Estimated by a model fitted to DFT

When the P6₃mc CdS(0001)B/R3̄m RbHoSe₂(0001) interface is calculated with ML-r2SCAN+rVV10, the work of separation is 0.57 J/m².

We ran ML-r2SCAN+rVV10 on the P6₃/mmc WB₂(0001)/I4₁/a AgTcO₄(101) interface (remark: this method failed a lab check: work of separation) and found that its work of separation is 3.51 J/m².